Surrogate-model predictions for known or invented materials (not simulated directly).

CeY3Bi2Te9 [Cmcm] by ML-r²SCAN+rVV10 => mean lattice thermal conductivity with one isotope of each element at 300 K by the Boltzmann equation in r2SCAN 1.21 W/(m K)
Zr–Sr–Ti–O glass (21.6 at.% Zr, 9.9 at.% Sr, 5.1 at.% Ti and 63.4 at.% O) by ML-r²SCAN+rVV10 (remark: a learned potential made the glass) => Young's modulus 102 GPa
P2GeNbO8 [I4/mmm], at 300 K by ML-r2SCAN meta-GGA => isotopically pure lattice thermal conductivity 4.8 W/(m K)
CdGe<sub>2</sub>Br<sub>6</sub> [P-31m] by ML-G0W0 with spin-orbit coupling => estimated band gap 3.43 eV
As3 Ba1 Mg1 Ta1 [Cmcm] by ML-r2SCAN meta-GGA (remark: without LO-TO splitting) => highest zone-center phonon frequency 312 cm-1
Mg<sub>35</sub>Zn<sub>5</sub>Te<sub>8</sub>Se<sub>32</sub> [P2<sub>1</sub>2<sub>1</sub>2<sub>1</sub>] by ML-r2SCAN meta-GGA (remark: without LO-TO splitting) => highest zone-center phonon frequency 351 cm-1
AsTeSe glass (atomic ratio As:Te:Se = 52:18:30) by ML-r²SCAN+rVV10 (remark: a learned potential made the glass) => formation energy 0.05 eV/atom
Cs4PtP2 [R-3m] by ML-r2SCAN meta-GGA => estimated band gap 0.48 eV
BaMg<sub>5</sub>Sn<sub>2</sub> [Immm] by ML-r2SCAN meta-GGA => bulk modulus 38.8 GPa
(221)-oriented FeCo<sub>2</sub>LiSi<sub>2</sub> surface [Cmmm] by ML-r2SCAN meta-GGA => surface energy 1.76 J/m2
KMg<sub>2</sub>NH<sub>2</sub> [Cmcm], at 300 K by ML-r2SCAN meta-GGA => isotopically pure lattice thermal conductivity 5.9 W/(m K)
Sn–Hf–Zr–O–N glass (24.1 at.% Sn, 6.8 at.% Hf, 5 at.% Zr, 48 at.% O and 16 at.% N) by ML-r²SCAN+rVV10 (remark: a learned potential made the glass) => Young's modulus 127 GPa